Estimates, from a fitted model

Columns: ML-estimated characteristic Debye temperature [kelvins]; ML-estimated enthalpy of formation [eV/at.]; ML-estimated incompressibility [GPa]; ML-estimated atomic volume [Å³]; ML-estimated melting point [K]
KMoO3, 580 -2.12 177 12.3 1690
Gd3CdAs3S5, 260 -1.49 68 22 1543
LaZr4Sb12, 270 -0.67 81 25 1577
SmNiAs, 300 -1.11 102 18.9 1684
Mn2FeNi2 (P4/mbm, No. 127), 400 -0.15 127 12.6 1433
Sr3NiPdO6, 390 -2.20 130 13.4 1836
CoCu6Te2, 230 -0.04 85 15.4 1115
HfFeSn, 310 -0.38 130 17.9 1701
GeAsC2, 370 0.36 57 15.6 1168
Ga0.9P0.1, 260 -0.11 60 18.9 484
ordered Rb1.5Li0.5RuO4 (P-3m1, No. 164), 230 -1.50 27.8 17.6 974
YbDy4Zr4SbO18, 480 -3.61 172 12.8 2286
NbBiSe2, 170 -0.75 61 24 1387
CaAuSi3, 380 -0.36 97 18.6 1295
Nb2Ir2GaSb, 310 -0.61 175 18.5 1885
YNb6Si6, 530 -0.69 175 16.4 2315
Zr3SiC2 (P63/mmc, No. 194), 590 -1.01 174 14.8 2755
Zr2Ni0.29Fe0.71, 250 -0.24 103 18.9 1326
Rb3Ge2I8Br3, 110 -0.97 11.3 40 622
V3GaS6, 400 -1.07 110 17.3 1565
Cs2Sn2V2P2Se3, 170 -0.77 26.0 28 1188
SmCu5Ge2, 330 -0.32 110 14.9 1276
Ta3Ir, 330 -0.47 274 16.8 2940
La2Rh3Sb9, 260 -0.66 97 24 1391
Ta0.46V0.54, 270 -0.07 182 15.9 2302
PdBr, 160 -0.36 32.1 23 759
Pt0.2O0.8, 290 -0.24 55 12.2 715
Bi3Fe, 140 0.10 51 26 692
LaFePO0.9F0.1, 360 -2.14 99 16.8 1801
Fe1.47Co0.53, 470 -0.06 170 11.7 1717
NbSe1.39S0.61, 230 -1.04 47.5 21 1470
Nd2Ca2In, 200 -0.37 30.9 34 1160